Estimates, from a fitted model

Each compound, then its ML-estimated Poisson's ratio
NbTbLa<sub>2</sub>O<sub>7</sub> | 0.27
Al<sub>0.8</sub>Co<sub>5.82</sub>Cr<sub>0.5</sub>W<sub>0.88</sub> | 0.28
Ba<sub>0.92</sub>Ni<sub>4</sub>Sb<sub>2.21</sub>Sn<sub>9.79</sub> | 0.29
Ga<sub>2</sub>Cr (P6/mmm) | 0.28
Na<sub>2</sub>LiIn<sub>0.92</sub>Al<sub>0.08</sub>As<sub>2</sub> | 0.24
Pb<sub>4</sub>Pt<sub>9</sub>Fe | 0.38
CoFe2Ti | 0.30
Mo<sub>0.92</sub>Pd<sub>0.08</sub> | 0.34
TiPd2 (P6422) | 0.36
Ba<sub>0.41</sub>Sr<sub>0.59</sub>TiO<sub>3</sub> | 0.26
BaTc2GeO10 | 0.26
LaSiNi4 | 0.33